Surrogate-model predictions

| compound | method | remark | work of separation [J/m²] |
|---|---|---|---|
| cubic TiW(110) [bcc (110)]/orthorhombic ScSi(010) | ML-r²SCAN+rVV10 | - | 2.86 |
| L12 ScRh3(100)/orthorhombic Sr2Nb2O7(010) | ML-r²SCAN+rVV10 | this method failed a lab check: work of separation | 1.51 |
| RuAl(110)–PbWO4(101) (scheelite structure) interface | ML-r²SCAN+rVV10 | this method failed a lab check: a work of adhesion's change between two substrates | 0.75 |
| R-3m PdCoO2(0001) on P6/mmm SrAg5(0001) | ML-r²SCAN+rVV10 | - | 3.55 |
| cubic PdCu3(110)/bcc Ta(110) | ML-r²SCAN+rVV10 | - | 4.47 |
| fcc Pb(111)/B2 TiRe(100) | ML-r²SCAN+rVV10 | - | 2.81 |
| tetragonal BaZrN2(001)/tetragonal NaMgAs(001) | ML-r²SCAN+rVV10 | - | 1.16 |
| β-Mo2N(001)/CsCl-type LiTl(100) | ML-r²SCAN+rVV10 | - | 1.85 |
| Na(110)–CaO(110) (rock salt structure) interface | ML-r²SCAN+rVV10 | this method failed a lab check: a work of adhesion's change between two substrates | 0.84 |
| cubic CoSi(111)/rhombohedral Sb2TeSe2(0001) | ML-r²SCAN+rVV10 | this method failed a lab check: work of separation | 1.37 |
| hexagonal Ti3Se4(10-10)/cubic YPt3(110) | ML-r²SCAN+rVV10 | - | 2.5 |
| CsCl-type TmTl(110)/pyrochlore Bi2Ru2O7(110) | ML-r²SCAN+rVV10 | - | 3.79 |